{"formula": "amorphous S₃₆Te₂₆Sb₂₄Se₁₄", "xc": "ML-r2SCAN+D3", "remark": "a learned potential made the glass", "ΔE_form [eV/atom]": -0.06}